ML estimates for known or invented materials (not first-principles results).

ML-HSE06 + SOC run on junction between ZnCdSe (Zn fraction 0.875) and ZnMgSe (Zn fraction 0.5), (001) orientation, at the in-plane lattice constant of ZnSe (remark: this method failed a lab check) finished: barrier height for holes going from Zn0.875Cd0.125Se to Zn0.5Mg0.5Se = 0.4 eV
ML-HSE06 + SOC run on junction between InP and InAlAs (In fraction 0.5), (001) orientation, at the in-plane lattice constant of In0.4375Ga0.5625As (remark: this method failed a lab check) finished: barrier height for holes going from InP to In0.5Al0.5As = -0.2 eV
ML-HSE06 + SOC run on junction between GaAsSb (Sb fraction 0.5) and In0.0625Al0.625Ga0.3125As0.4375Sb0.5625, (110) orientation, at the in-plane lattice constant of InP (remark: this method failed a lab check) finished: barrier height for holes going from GaAs0.5Sb0.5 to In0.0625Al0.625Ga0.3125As0.4375Sb0.5625 = 0.2 eV
ML-HSE06 + SOC run on Hg0.375Cd0.625S/GaAs0.9375P0.0625 on InP(110) (remark: this method failed a lab check) finished: barrier height for holes going from Hg0.375Cd0.625S to GaAs0.9375P0.0625 = -1.1 eV
ML-HSE06 + SOC run on junction between In0.6875Al0.3125As0.375Sb0.625 and InAsP (P fraction 0.6875), (001) orientation, at the in-plane lattice constant of InAs (remark: this method failed a lab check) finished: barrier height for holes going from In0.6875Al0.3125As0.375Sb0.625 to InAs0.3125P0.6875 = 0.6 eV
ML-HSE06 + SOC run on junction between ZnTe and GaAs, (110) orientation, at the in-plane lattice constant of InP (remark: this method failed a lab check) finished: barrier height for holes going from ZnTe to GaAs = 0.0 eV
ML-HSE06 + SOC run on Hg0.125Cd0.875S0.6875Se0.25Te0.0625/In0.125Al0.875As0.8125Sb0.1875 on AlP0.1875Sb0.8125(110) (remark: this method failed a lab check) finished: barrier height for holes going from Hg0.125Cd0.875S0.6875Se0.25Te0.0625 to In0.125Al0.875As0.8125Sb0.1875 = -0.9 eV
ML-HSE06 + SOC run on junction between ZnCdSe (Zn fraction 0.4375) and ZnTe, (001) orientation, at the in-plane lattice constant of Zn0.375Cd0.625Se (remark: this method failed a lab check) finished: barrier height for holes going from Zn0.4375Cd0.5625Se to ZnTe = -0.9 eV
ML-HSE06 + SOC run on junction between InAsP (P fraction 0.5) and InAlAs (In fraction 0.3125), (110) orientation, at the in-plane lattice constant of InAs0.6875P0.3125 (remark: this method failed a lab check) finished: barrier height for holes going from InAs0.5P0.5 to In0.3125Al0.6875As = 0.0 eV
ML-HSE06 + SOC run on junction between AlGaSb (Al fraction 0.9375) and In0.25Al0.75As0.75Sb0.25, (110) orientation, at the in-plane lattice constant of Al0.9375Ga0.0625Sb (remark: this method failed a lab check) finished: barrier height for holes going from Al0.9375Ga0.0625Sb to In0.25Al0.75As0.75Sb0.25 = 0.1 eV
ML-HSE06 + SOC run on junction between AlAsSb (Sb fraction 0.3125) and Ge, (001) orientation, at the in-plane lattice constant of GaAs (remark: this method failed a lab check) finished: barrier height for holes going from AlAs0.6875Sb0.3125 to Ge = -0.6 eV
ML-HSE06 + SOC run on Mg0.375Cd0.625Te/AlAs on InP(110) (remark: this method failed a lab check) finished: barrier height for holes going from Mg0.375Cd0.625Te to AlAs = 0.4 eV
ML-HSE06 + SOC run on In0.5Ga0.5Sb/Al0.625Ga0.375Sb on InP(001) (remark: this method failed a lab check) finished: barrier height for holes going from In0.5Ga0.5Sb to Al0.625Ga0.375Sb = 0.4 eV
ML-HSE06 + SOC run on junction between GaAsSb (Sb fraction 0.625) and In0.125Al0.6875Ga0.1875P, (001) orientation, at the in-plane lattice constant of InP (remark: this method failed a lab check) finished: barrier height for holes going from GaAs0.375Sb0.625 to In0.125Al0.6875Ga0.1875P = 1.0 eV
ML-HSE06 + SOC run on junction between InGaP (In fraction 0.25) and In0.9375Ga0.0625As0.8125P0.1875, (001) orientation, at the in-plane lattice constant of In0.3125Al0.6875As (remark: this method failed a lab check) finished: barrier height for holes going from In0.25Ga0.75P to In0.9375Ga0.0625As0.8125P0.1875 = -0.3 eV
ML-HSE06 + SOC run on junction between In0.125Al0.25Ga0.625P0.125Sb0.875 and AlGaSb (Al fraction 0.125), (001) orientation, at the in-plane lattice constant of InAs (remark: this method failed a lab check) finished: barrier height for holes going from In0.125Al0.25Ga0.625P0.125Sb0.875 to Al0.125Ga0.875Sb = -0.1 eV
ML-HSE06 + SOC run on Hg0.3125Mg0.6875S/GaAs on GaAs0.25P0.75(001) (remark: this method failed a lab check) finished: barrier height for holes going from Hg0.3125Mg0.6875S to GaAs = -1.7 eV
ML-HSE06 + SOC run on Al0.125Ga0.875As0.125Sb0.875/Al0.875Ga0.125P0.5625Sb0.4375 on GaAs(001) (remark: this method failed a lab check) finished: barrier height for holes going from Al0.125Ga0.875As0.125Sb0.875 to Al0.875Ga0.125P0.5625Sb0.4375 = 1.0 eV
ML-HSE06 + SOC run on junction between InGaAs (In fraction 0.5625) and Al0.0625Ga0.9375P0.625Sb0.375, (001) orientation, at the in-plane lattice constant of GaAs (remark: this method failed a lab check) finished: barrier height for holes going from In0.5625Ga0.4375As to Al0.0625Ga0.9375P0.625Sb0.375 = 0.0 eV
ML-HSE06 + SOC run on junction between In0.6875Al0.0625Ga0.25As and InAs, (110) orientation, at the in-plane lattice constant of InP (remark: this method failed a lab check) finished: barrier height for holes going from In0.6875Al0.0625Ga0.25As to InAs = -0.2 eV
ML-HSE06 + SOC run on junction between CdMgS (Cd fraction 0.3125) and AlAsP (P fraction 0.0625), (110) orientation, at the in-plane lattice constant of GaAs (remark: this method failed a lab check) finished: barrier height for holes going from Cd0.3125Mg0.6875S to AlAs0.9375P0.0625 = -1.8 eV
ML-HSE06 + SOC run on junction between MgSTe (Te fraction 0.75) and CdS, (110) orientation, at the in-plane lattice constant of ZnTe (remark: this method failed a lab check) finished: barrier height for holes going from MgS0.25Te0.75 to CdS = 0.6 eV
ML-HSE06 + SOC run on junction between Zn0.8125Cd0.1875S0.0625Se0.9375 and MgS, (001) orientation, at the in-plane lattice constant of ZnSe (remark: this method failed a lab check) finished: barrier height for holes going from Zn0.8125Cd0.1875S0.0625Se0.9375 to MgS = 1.7 eV
ML-HSE06 + SOC run on junction between GaAs and Al0.6875Ga0.3125As0.6875Sb0.3125, (001) orientation, at the in-plane lattice constant of GaSb (remark: this method failed a lab check) finished: barrier height for holes going from GaAs to Al0.6875Ga0.3125As0.6875Sb0.3125 = 0.2 eV